Estimated by a model fitted to DFT

Compound  Functional  Remark  Work of separation [J/m²]
Ag (001) in contact with BN (110) (zinc blende type)  estimated r2SCAN+rVV10  this method failed its lab check  0.97
P-3m1 ZrTe2 (0001)/P-3m1 Hf2N2S (01-11)  estimated r2SCAN+rVV10  this method failed a lab check: work of separation  0.31
Fm-3m Ac (111)/Fm-3m Ir (111)  estimated r2SCAN+rVV10  -  4.02
R-3m RbLuO2 (10-14)/P3_221 SiO2 (01-11)  estimated r2SCAN+rVV10  -  0.93
P2_1/c TaON (100)/Immm Rb2PtS2 (001)  estimated r2SCAN+rVV10  -  0.64
P63/mmc Hf(10-11) on R-3m LaCuO2(01-12)  estimated r2SCAN+rVV10  this method failed a lab check: work of separation  2.79
C2/m TaTe2 (20-1)/R3m InSe (0001)  estimated r2SCAN+rVV10  this method failed a lab check: work of separation  0.26
P-3m1 Co2AlSi2 (01-11)/I4/mmm TaNi2 (110)  estimated r2SCAN+rVV10  -  3.91
I41md TaP(103) on I4/mmm Ca4Bi2O(001)  estimated r2SCAN+rVV10  this method failed a lab check: work of separation  0.95
I-42m Cu2ZnGeS4 (001)/Fm-3m BaF2 (111)  estimated r2SCAN+rVV10  -  0.41
P6_3/mmc Ta2AlC (0001)/I4/mcm CuAl2 (110)  estimated r2SCAN+rVV10  -  4.11
Pm-3m Sc3InN (110)/R-3m TlBiS2 (10-14)  estimated r2SCAN+rVV10  this method failed a lab check: work of separation  1.99
Cmcm ZrSi2 (010)/Fm-3m ThN (100)  estimated r2SCAN+rVV10  -  3.68
Ccce AuSn4(001) on F-43m InP(110)  estimated r2SCAN+rVV10  this method failed a lab check: work of separation  0.89
P2_1/c Pd7Se2 (10-1)/P4/mmm TiAlN2 (001) [rock salt (100)]  estimated r2SCAN+rVV10  -  2.49
P4_2/mnm IrO2 (101)/I-4 InPS4 (100)  estimated r2SCAN+rVV10  this method failed a lab check: work of separation  0.99